Learned estimates of DFT results for materials that may not exist

crystal  space group  case  method  remark  result
Zr₃TlN  Pm3̄m  -  ML-DFT-r2SCAN  -  formation energy -0.83 eV/atom
Ba₆Te₂S  R3̄  -  ML-DFT-HSE06  -  predicted band gap 0.00 eV
copper tungsten sulfide (001) [I4̄2m]/AgIn₅Se₈(001) [P4̄2m] heterojunction, coincidence cell 2  -  -  ML-r2SCAN+rVV10 with HSE06 band edges  -  valence offset (film less substrate) -0.55 eV
cadmium(101̄0) contact to ML platinum diselenide  -  -  ML-r2SCAN+rVV10  -  unrelaxed work of separation 0.50 J/m²
Mg₆HgO₈  Fm3̄m  -  ML-DFT-r2SCAN  -  formation energy -2.35 eV/atom
ScAs on AlN(000-1)  -  -  ML-r2SCAN with HSE06 band edges  this method failed a lab check  electron barrier 2.37 eV
La₄ZnCo₂Bi₈O₂₂  Fd3̄m  -  ML-r2SCANh  -  static dielectric constant 34.8
a-SiYOxNy (Si:Y = 73:27, O:N = 72:28)  -  -  ML-r2SCAN+rVV10  a learned potential made the glass  Young's modulus 113 GPa
1T-TaSe₂ contact to ML bismuth oxyiodide  -  -  ML-r2SCAN+rVV10 with HSE06 band edges  this method failed a lab check  electron barrier 0.20 eV
SrCuCrSe₃  Cmcm  -  ML-DFT-r2SCAN  -  predicted band gap 0.14 eV
LiSi₂As₃  Cmc2₁  temperature: 300  ML-r2SCAN+rVV10  -  mean lattice thermal conductivity with one isotope of each element at 300 K by the Boltzmann equation in r2SCAN 14.6 W/(m K)
SiMg12  Amm2  -  ML-DFT-r2SCAN  -  predicted band gap 0.00 eV